# A fitted model's guesses for materials that may not exist

According to ML-r2SCAN+rVV10, tetragonal S6TeZn5 [P42/mmc, tetragonal] has an estimated band gap of 0.1 eV. According to ML-r2SCAN on a learned potential's paths, phosphorus vacancy (Vac_P) diffusion in orthorhombic Ag3PO4 (silver phosphate) [Pmn21, orthorhombic] (ion charge: 2, path: the easiest) has a migration barrier of 1.8 eV. At the ML-DFT (r2SCAN) level, trigonal Al3BiLa2O9 [P-3c1, trigonal] shows a formation energy of -3.2 eV/atom. According to ML-DFT (r2SCAN), the a-SiO2/Al3Be interface (remark: a learned potential made the glass) has a unrelaxed work of separation of 1.0 J/m². At the ML-hybrid DFT (HSE06) level, amorphous 61.9SiO2-29La2O3-9TiO2 (mol%) (remark: a learned potential made the glass) shows an estimated gap with tail states of 5.1 eV. According to ML-r2SCAN+rVV10, amorphous 48SiO2-31BaO-21ZrO2 (mol%) (remark: a learned potential made the glass) has a density of 4.1 g/cm³. According to ML-DFT (r2SCAN), a CoAl contact on GaN (10-10) has an interface energy of 1.8 J/m². At the ML-hybrid DFT (HSE06) level, the (10-11) facet of hexagonal GeMgNa2 [P63/mmc, hexagonal] (from the bulk band edges) shows an ionization potential of 2.7 eV. According to ML-DFT (r2SCAN), In-doped Rh at 650 K has a free energy of segregation to grain boundaries of -0.5 eV. According to ML-r2SCAN+rVV10, triclinic C10H5ClF6O3S [P-1, triclinic] has an electron effective mass of 7 m_e. At the ML-r2SCAN+rVV10 level, a-Hf0.56Al0.29Si0.15O1.067N0.525 (remark: a learned potential made the glass) shows a formation energy of -2.8 eV/atom. At the ML-r2SCAN+rVV10 level, the (001) facet of monoclinic OSeZr [P21/m, monoclinic] shows a surface energy of 0.3 J/m2. According to ML-DFT (r2SCAN), Rb2Mg(H2P2O7)2·2H2O [P-1] (remark: without LO-TO splitting) has a highest zone-center phonon of 3445 cm-1. At the ML-DFT (r2SCAN) level, FrMg2Zn5F15 [P-1] (at 300 K) shows an isotopically pure lattice thermal conductivity of 2.2 W/(m K). At the ML-DFT (r2SCAN) level, tetragonal Al2La5Sb2Sn6Ti8 [P-4m2, tetragonal] shows an estimated band gap of 0.0 eV. According to ML-r2SCAN+rVV10, triclinic Ag3BaGeInS6 [P-1, triclinic] has a hole mass of 0.8 m_e. At the ML-DFT (r2SCAN) level, the (210) surface of Y2Au [Pnma] shows a work function of 3.4 eV. At the ML-DFT (r2SCAN) level, cubic Cr2GeMn [Fm-3m, cubic] shows a mean linear thermal expansion at 300 K of 17 ppm/K. At the ML-DFT (r2SCAN) level, the (0001) facet of trigonal BiMgPd6 [P-3m1, trigonal] shows a work function of 4.6 eV. At the ML-r2SCAN+rVV10 level, amorphous 85.1TeO2-10.5Al2O3-4.4SiO2 (mol%) (remark: a learned potential made the glass) shows a density of 5.1 g/cm³. According to ML-r2SCAN+rVV10, triclinic Au2La6Se14SiSn [P1, triclinic] (remark: without LO-TO splitting) has a highest zone-center phonon of 384 cm-1. At the ML-DFT (r2SCAN) level, Y2Os2Sb [C2/c] shows a shear modulus of 46 GPa. At the ML-r2SCAN+rVV10 with HSE06 band edges level, a Cs2S (001)/CaO2H2 (0001) heterostructure shows a valence offset (film less substrate) of 2.8 eV. At the ML-r2SCAN with HSE06 band edges level, a VNi2Ga contact on Si (110) (remark: this method failed a lab check) shows an electron barrier of 0.5 eV. At the ML-r2SCAN+U level, a neutral oxygen vacancy defect in monoclinic INi2O6 [C2, monoclinic] (O-rich limit) shows a formation energy of 1.0 eV. At the ML-r2SCAN+U level, Y3CoO6 [P1] shows a bulk modulus of 151 GPa. At the ML-DFT (r2SCAN) level, the (112) surface of Ti2GaSb3 [P-4m2] shows a surface energy of 1.0 J/m2. At the ML-DFT (r2SCAN) level, FeF3 [Imm2] shows an electronic permittivity of 2.7. At the ML-DFT (r2SCAN) level, rhombohedral Al4Mn2Rh [R-3m, rhombohedral] shows a shear modulus of 78 GPa. According to ML-HSE06 + SOC, the In0.75Ga0.25As0.75Sb0.25–GaAs heterointerface, pseudomorphic on InAs(001) (remark: this method failed a lab check) has a hole barrier from the first layer into the second of -0.1 eV. At the ML-DFT (r2SCAN) level, a NiGe contact on InGaAs2 (001) shows an interface energy of 1.1 J/m². According to ML-r2SCAN+rVV10, a-Al0.83Zr0.13Hf0.04O0.634N0.634 (remark: a learned potential made the glass) has a formation energy of -2.3 eV/atom.